# Estimates from a network trained on simulations

Q: What does ML-r2SCAN+rVV10 give for TcCO4N3H6 in P-1?
A: The electron band mass is 11 m0.

Q: What does ML-DFT (r2SCAN) give for tetragonal Sc2AlVO7 in P-4m2, tetragonal?
A: The electron band mass is 3 m0.

Q: What does ML-r2SCAN+rVV10 give for triclinic Na3AgPdPtSe4 in P-1, triclinic?
A: The electron band mass is 0.8 m0.

Q: What does ML-r2SCAN, without spin-orbit coupling, over all directions give for orthorhombic ordered Cd0.5Zn0.5S2 in Pna21, orthorhombic?
A: The electron band mass is 0.8 m0.

Task: estimate the ML-DFT (r2SCAN) result for KCa21H35F12 in Cm.
Answer: electron band mass 2.1 m0

Task: estimate the ML-r2SCAN+rVV10 result for monoclinic Li2NaCeBr6 in C2, monoclinic.
Answer: electron band mass 48 m0

Q: What does ML-DFT (r2SCAN) give for monoclinic Ca3PbSe4 in P2/c, monoclinic?
A: The electron band mass is 0.4 m0.

Q: What does ML-r2SCAN+U give for tetragonal Na3Co2O4 in P4/mbm, tetragonal?
A: The electron band mass is 16 m0.